# Output of a DFT surrogate for real and hypothetical materials

Crystal	Symmetry	Functional	Bulk modulus B [GPa]
YHfSe4	C2/m	ML-r²SCAN+rVV10	31.9
Cu3ZnO4	Pm-3m	ML-r²SCAN+U	181
magnesium manganese antimonide (Mg₅MnSb₄)	P3m1, trigonal	ML-r²SCAN+rVV10	47.0
TiV₂Ir intermetallic	P4₂/mmc, tetragonal	ML-DFT (r2SCAN)	227